cubic ScAs (100) on a β-YSF (0001) substrate, coincidence cell 3; ML-r²SCAN+rVV10 with HSE06 band edges (remark: this method failed a lab check); electron injection barrier: 0.88 eV
fcc Pd (100) on a half-Heusler VFeSb (100) substrate; ML-r²SCAN+rVV10 with HSE06 band edges (remark: this method failed a lab check); electron injection barrier: 0.68 eV
Pm-3m NdCd(100) on P-3m1 TiS2(0001); ML-r²SCAN+rVV10 with HSE06 band edges (remark: this method failed a lab check; 4f levels left out); electron injection barrier: 0.19 eV
hexagonal Ti (0001) on an orthorhombic Ba₅Sb₄ (100) substrate; ML-r²SCAN+rVV10 with HSE06 band edges (remark: this method failed a lab check); electron injection barrier: 0.23 eV
cubic TiW (110) [bcc (110)] on a cubic CdS (110) substrate; ML-r²SCAN+rVV10 with HSE06 band edges (remark: this method failed a lab check); electron injection barrier: -0.20 eV
cubic TmAu (110) on a post-perovskite CaPtO₃ (110) substrate; ML-r²SCAN+rVV10 with HSE06 band edges (remark: this method failed a lab check; 4f levels left out); electron injection barrier: 1.76 eV
trigonal Sc₂C (01-11) on a cubic Li₃Sb (111) substrate; ML-r²SCAN+rVV10 with HSE06 band edges (remark: this method failed a lab check); electron injection barrier: 0.27 eV
orthorhombic Co₂Si (101) on a rhombohedral CaCN₂ (01-12) substrate; ML-r²SCAN+rVV10 with HSE06 band edges (remark: this method failed a lab check); electron injection barrier: 2.48 eV
C15 MgCu₂ (110) on a rhombohedral AlF₃ (11-20) substrate, coincidence cell 3; ML-r²SCAN+rVV10 with HSE06 band edges (remark: this method failed a lab check); electron injection barrier: 2.63 eV
P63/mmc Tc(10-11) on P63mc GaN(11-20); ML-r²SCAN+rVV10 with HSE06 band edges (remark: this method failed a lab check); electron injection barrier: 1.00 eV
Fm-3m ScS(100) on Ia-3 Lu2O3(110); ML-r²SCAN+rVV10 with HSE06 band edges (remark: this method failed a lab check); electron injection barrier: 1.08 eV
cubic LaMg₂ (100) on a tetragonal SnO (001) substrate; ML-r²SCAN+rVV10 with HSE06 band edges (remark: this method failed a lab check); electron injection barrier: -0.16 eV
trigonal Ti₂O (0001) on a cubic CdSe (111)A substrate; ML-r²SCAN+rVV10 with HSE06 band edges (remark: this method failed a lab check); electron injection barrier: -0.29 eV
hexagonal WN (10-12) on a hexagonal InN (10-10) substrate; ML-r²SCAN+rVV10 with HSE06 band edges (remark: this method failed a lab check); electron injection barrier: -0.81 eV
hexagonal Ti (10-10) on a monoclinic ZnSiO₃ (100) substrate; ML-r²SCAN+rVV10 with HSE06 band edges (remark: this method failed a lab check); electron injection barrier: 0.83 eV
cubic Yb (111) on a chalcopyrite CaGeN₂ (110) substrate; ML-r²SCAN+rVV10 with HSE06 band edges (remark: this method failed a lab check); electron injection barrier: 1.78 eV
Fm-3m VH2(111) on P63/mmc BN(0001); ML-r²SCAN+rVV10 with HSE06 band edges (remark: this method failed a lab check); electron injection barrier: 2.95 eV
P21/m HfTe3(001) on Fd-3m C(111), fit 4; ML-r²SCAN+rVV10 with HSE06 band edges (remark: this method failed a lab check); electron injection barrier: 3.72 eV
cubic YB₁₂ (110) on a trigonal Te (10-10) substrate; ML-r²SCAN+rVV10 with HSE06 band edges (remark: this method failed a lab check); electron injection barrier: 0.38 eV
tetragonal TiAlN₂ (001) [rock salt (100)] on a zircon-type HfSiO₄ (100) substrate; ML-r²SCAN+rVV10 with HSE06 band edges (remark: this method failed a lab check); electron injection barrier: 1.49 eV
hexagonal Ru (10-10) on an orthorhombic GdAlO₃ (100) substrate; ML-r²SCAN+rVV10 with HSE06 band edges (remark: this method failed a lab check; 4f levels left out); electron injection barrier: 3.12 eV
MAX-phase Ti₂AlN (10-10) on a tetragonal InGaP₂ (100) [zincblende (110)] substrate; ML-r²SCAN+rVV10 with HSE06 band edges (remark: this method failed a lab check); electron injection barrier: 0.73 eV
L12 NbIr₃ (111) on a trigonal AlPO₄ (10-10) substrate; ML-r²SCAN+rVV10 with HSE06 band edges (remark: this method failed a lab check); electron injection barrier: 1.50 eV
tetragonal TaMoN (001) on a cubic AgCl (100) substrate; ML-r²SCAN+rVV10 with HSE06 band edges (remark: this method failed a lab check); electron injection barrier: 0.09 eV